Machine-learning estimates, not calculations

We ran estimated r²SCAN+rVV10 on fluorite-type NiSi2(111) on monoclinic Ga2Se3(010) (remark: this method failed a lab check: work of separation) and found that its work of separation is 0.77 J/m^2.
When Pm-3m YPd3(110) on P63/mmc Tb(10-10) is calculated with estimated r²SCAN+rVV10, the work of separation is 3.63 J/m^2.
We ran estimated r²SCAN+rVV10 on tetragonal Sn(100) on tetragonal SrS2(112) (remark: this method failed a lab check: work of separation) and found that its work of separation is 0.63 J/m^2.
We ran estimated r²SCAN+rVV10 on cubic Ca3BiN(100) on cubic CaTe(100) and found that its work of separation is 0.73 J/m^2.
When orthorhombic FeP2(010) on rhombohedral AlF3(11-20) is calculated with estimated r²SCAN+rVV10, the work of separation is 0.49 J/m^2.
When Fd-3m Si(100) on P-4m2 Ga2AsP(100) [zincblende (110)] is calculated with estimated r²SCAN+rVV10, the work of separation is 1.74 J/m^2.
We ran estimated r²SCAN+rVV10 on orthorhombic Li2PdO2(001) on monoclinic Ba2ZnO3(001) and found that its work of separation is 0.8 J/m^2.
We ran estimated r²SCAN+rVV10 on cubic Rb2S(111) on trigonal SrSb2O6(11-20) and found that its work of separation is 0.74 J/m^2.
We ran estimated r²SCAN+rVV10 on Ga-terminated Ti2GaC(0001) with an Ir(111) overlayer (remark: this method has passed no lab check, and failed one on pairs that react) and found that its work of separation is 4.38 J/m^2.
When rhombohedral Ni3C(01-12) on antiperovskite Ti3InN(111) is calculated with estimated r²SCAN+rVV10, the work of separation is 4.48 J/m^2.
We ran estimated r²SCAN+rVV10 on cubic HfRu(111) on monoclinic Ga2Se3(010) (remark: this method failed a lab check: work of separation) and found that its work of separation is 2.57 J/m^2.
We ran estimated r²SCAN+rVV10 on cubic FeCo(110) on tetragonal YSi2(103) and found that its work of separation is 3.23 J/m^2.
When cubic Laves phase ZrW2(110) on cubic GaN(110) is calculated with estimated r²SCAN+rVV10 (remark: this method failed a lab check: work of separation), the work of separation is 3.81 J/m^2.
When Fm-3m Ir2P(110) on Pm-3n Nb3Sn(110) is calculated with estimated r²SCAN+rVV10, the work of separation is 5.17 J/m^2.
When WO2(100) with a Sb(0001) overlayer is calculated with estimated r²SCAN+rVV10 (remark: this method has passed no lab check, and failed one on pairs that react), the work of separation is 0.72 J/m^2.
When Na(110) on Ta-ended TaN(0001) (tungsten carbide structure) is calculated with estimated r²SCAN+rVV10 (remark: this method has passed no lab check, and failed one on pairs that react), the work of separation is 1.84 J/m^2.
When Im-3m Na(111) on R-3c LaAlO3(10-11) is calculated with estimated r²SCAN+rVV10 (remark: this method failed a lab check: work of separation), the work of separation is 0.81 J/m^2.
When Pm-3m ScF3(110) on Pmc21 ScAlN2(110) [wurtzite (10-10)] is calculated with estimated r²SCAN+rVV10, the work of separation is 1.49 J/m^2.
We ran estimated r²SCAN+rVV10 on R-3c IrF3(10-11) on Cmc21 Ge2ON2(010) and found that its work of separation is 1.88 J/m^2.
When cubic Co2MnSi(110) on cubic VN(100) is calculated with estimated r²SCAN+rVV10, the work of separation is 2.44 J/m^2.
We ran estimated r²SCAN+rVV10 on CrB-type TaB(010) on rutile IrO2(101) and found that its work of separation is 5.56 J/m^2.
We ran estimated r²SCAN+rVV10 on hexagonal Ru(10-11) on trigonal CdAs2O6(10-10) (remark: this method failed a lab check: work of separation) and found that its work of separation is 2.98 J/m^2.
When monoclinic V2O5(001) on orthorhombic Sr3As4(010) is calculated with estimated r²SCAN+rVV10, the work of separation is 1.54 J/m^2.
When rhombohedral BaTiF6(01-12) on cubic SrF2(110) is calculated with estimated r²SCAN+rVV10, the work of separation is 0.58 J/m^2.
We ran estimated r²SCAN+rVV10 on MoN-terminated MoN(11−20) with a Pt3Sn(111) overlayer (remark: this method has passed no lab check, and failed one on pairs that react) and found that its work of separation is 2.9 J/m^2.
We ran estimated r²SCAN+rVV10 on cubic ZrRh3(110) on tetragonal ZnSiAs2(110) (remark: this method failed a lab check: work of separation) and found that its work of separation is 3.51 J/m^2.
When trigonal Sb2Te(0001) on cubic MgAu(100) is calculated with estimated r²SCAN+rVV10, the work of separation is 1.16 J/m^2.
When rutile RuO2(100) on hexagonal Sr(0001) is calculated with estimated r²SCAN+rVV10, the work of separation is 3.81 J/m^2.
We ran estimated r²SCAN+rVV10 on hexagonal Yb3Si5(10-11) on cubic CoO(100) (remark: this method failed a lab check: work of separation) and found that its work of separation is 1.1 J/m^2.
When cubic ScPt3(110) on monoclinic MoO2(10-1) is calculated with estimated r²SCAN+rVV10, the work of separation is 1.97 J/m^2.
We ran estimated r²SCAN+rVV10 on cubic ScPd3(110) on hexagonal Zn(0001) and found that its work of separation is 3.02 J/m^2.
We ran estimated r²SCAN+rVV10 on Pm-3m MgAg(111) on F-43m ZnSe(111)A (remark: this method failed a lab check: work of separation) and found that its work of separation is 1.31 J/m^2.